Surrogate-model predictions

{"compound": "m-HfO2", "system": "extra, interstitial Cu atom next to an extra, interstitial Li atom", "method": "ML-estimated HSE06", "binding energy with pair and constituents neutral [eV]": 1.39}
{"compound": "zinc-blende BAs", "system": "complex of carbon replacing an arsenic atom and a chlorine interstitial", "method": "ML-predicted HSE06", "binding energy of the pair in charge state 0 [eV]": 1.56}
{"compound": "bulk 2H-WSe2", "system": "Ta on the W site next to a Zn_W substitution", "method": "ML-HSE06", "energy released by the reaction Ta_W(-1) + Zn_W(-1) → Ta_W–Zn_W(-2) [eV]": -0.25}
{"compound": "Si-I", "system": "Ag_Si-Se_Si pair", "method": "estimated HSE06", "neutral complex dissociation energy [eV]": 2.24}
{"compound": "3C-SiC", "space_group": "F-43m", "system": "Be on C's site next to Se on C's site", "method": "surrogate HSE06", "stabilization energy of the pair in Be_C(-1) + Se_C(+2) → Be_C–Se_C(+1) [eV]": 1.21}
{"compound": "rhombohedral LAO", "space_group": "No. 167", "system": "pair made of an interstitial vanadium atom and substitutional lithium on the lanthanum site", "method": "ML-estimated HSE", "Eb (energy cost of separating the pair) for (Li_La–vanadium_i)^× from Li_La′′ + vanadium_i^•• [eV]": 2.02}
{"compound": "InGaAs2", "space_group": "P-4m2", "system": "+1 state of the interstitial Al atom, ordered zinc-blende", "method": "surrogate r2SCAN", "migration barrier [eV]": 0.97}
{"compound": "monoclinic ZrO2", "system": "nearest-neighbor pair of a V_Zr vacancy and a Zn atom occupying a Zr site", "method": "estimated HSE06", "complex binding energy, Zn_Zr(-1) + v_Zr(0) → Zn_Zr–v_Zr(-1) [eV]": 1.06}
{"compound": "rutile TiO2", "system": "Nb in place of one Ti atom next to a Ni interstitial", "method": "ML-estimated HSE06", "binding energy of the pair in charge state +3 [eV]": -0.05}
{"compound": "alpha-quartz SiO2", "space_group": "P3221", "system": "substitutional Sr on the Si site in the first coordination shell of the C_O substitutional defect", "method": "estimated HSE06", "binding energy in the neutral charge state [eV]": 4.94}
{"compound": "tetragonal SrTiO3", "space_group": "I4/mcm", "system": "Be on Sr's site next to Lu on Sr's site", "method": "ML-predicted HSE06", "remark": "shallow levels aren't counted", "+2/+1 level, VBM-referenced [eV]": 0.41}
{"compound": "bixbyite Y2O3", "system": "Ta substituting for Y directly beside a single Be interstitial", "method": "estimated HSE06", "remark": "shallow levels aren't counted", "+2/+1 charge-state transition energy above the VBM [eV]": 4.36}
{"compound": "α-Al2O3", "system": "Hf_Al substitution paired with Te on the O site", "method": "ML-HSE06", "pair binding energy at total charge +5 [eV]": -0.93}
{"compound": "Y3Al5O12", "space_group": "Ia-3d", "system": "interstitially diffusing Ru in the +2 charge state, garnet", "method": "ML-estimated HSE06", "activation energy for migration [eV]": 1.5}
{"compound": "2H-MoS2", "space_group": "P63/mmc", "system": "B_Mo substitution next to a H atom at an interstitial site", "method": "ML-estimated HSE06", "binding energy (positive if they attract) (B_Mo(-2) + H_i(+1) → B_Mo–H_i(-1)) [eV]": 1.94}
{"compound": "wurtzite GaN", "system": "In on Ga's site next to P on Ga's site", "method": "ML-predicted HSE06", "stabilization energy of the pair in In_Ga(0) + P_Ga(0) → In_Ga–P_Ga(0) [eV]": 0.26}
{"compound": "bixbyite Sc2O3", "system": "nearest-neighbour pair of one Cr atom in an interstitial position and La on the Sc sublattice", "method": "surrogate HSE06", "binding energy of the complex formed via La_Sc(0) + Cr_i(+3) → La_Sc–Cr_i(+3) [eV]": 0.16}
{"compound": "ZnTe", "space_group": "F-43m", "system": "0 state of the interstitial Pd atom, zinc-blende", "method": "surrogate r2SCAN", "migration barrier [eV]": 0.43}
{"compound": "wurtzite AlN", "system": "Fe interstitial beside Sn in place of one Al atom", "method": "estimated HSE06", "charge-conserving binding energy for Sn_Al(0) + Fe_i(0) → Sn_Al–Fe_i(0) [eV]": 0.71}
{"compound": "β-Si3N4", "system": "substitutional Sr on the Si site and substitutional Al on the Si site side by side", "method": "ML-predicted HSE06", "remark": "shallow levels aren't counted", "ε(-1/-2) above the valence band maximum [eV]": 2.17}
{"compound": "zinc-blende AlAs", "system": "Sn on Al's site next to interstitial Fe", "method": "ML-predicted HSE06", "remark": "shallow levels aren't counted", "ε(+1/0) − E_V [eV]": 2.05}
{"compound": "hexagonal La2O3", "system": "V_La-C_i pair", "method": "surrogate HSE06", "remark": "shallow levels aren't counted", "depth of the +1/-1 level below the CBM [eV]": 1.83}
{"compound": "alpha-Ge", "system": "first-neighbour pair formed by one As atom in place of a host Ge atom and Cu at an interstitial site", "method": "ML-estimated HSE06", "binding energy with pair and constituents neutral [eV]": 0.1}
{"compound": "crystalline InGaZnO4, with Ga and Zn ordered in rows", "system": "extra, interstitial F atom beside Sr replacing a Ga atom", "method": "ML-estimated HSE06", "binding energy in the neutral charge state [eV]": 1.19}
{"compound": "In2O3", "system": "interstitial Nb atoms with charge +2, bixbyite", "method": "ML-estimated r2SCAN", "kinetic barrier to long-range diffusion [eV]": 1.77}
{"compound": "fluorite CaF2", "system": "Ge_Ca–V_Ca pair carrying total charge -2", "method": "surrogate r2SCAN", "migration barrier [eV]": 1.75}
{"compound": "diamond (C)", "system": "pair made of a substitutional vanadium dopant and a substitutional sulfur dopant", "method": "ML-estimated HSE06", "pair binding energy (positive = bound) for (S_C–vanadium_C)²⁺ from S_C²⁺ + vanadium_C⁰ [eV]": 0.9}
{"compound": "wurtzite ZnO", "system": "Mo_Zn-N_i pair", "method": "surrogate HSE06", "binding energy (positive if they attract) (Mo_Zn(+2) + N_i(0) → Mo_Zn–N_i(+2)) [eV]": 1.42}
{"compound": "beta-Ga2O3", "system": "N on the O sublattice immediately neighbouring the La-on-Ga substitution", "method": "estimated HSE06", "complex binding energy, La_Ga(0) + N_O(+4) → La_Ga–N_O(+4) [eV]": -0.32}
{"compound": "TaN", "system": "vacancy-assisted H on Ta sites (with V_Ta), WC-type", "method": "ML-estimated r2SCAN", "migration barrier [eV]": 2.54}
{"compound": "GaP", "system": "+2 state of Te_P with a neighbouring V_P, zinc-blende", "method": "surrogate r2SCAN", "long-range migration barrier [eV]": 2.98}
{"compound": "alpha-SnO", "space_group": "P4/nmm", "system": "Si_O substitutional defect and the K-on-Sn substitution side by side", "method": "estimated HSE06", "binding energy, neutral complex from neutral partners [eV]": 0.89}